Learned estimates of DFT results:

When CsScS2 (#166) is calculated with ML-r2SCAN+rVV10, quasi-harmonic to first order, the mean linear thermal expansion coefficient at 300 K from r2SCAN is 15 ppm/K.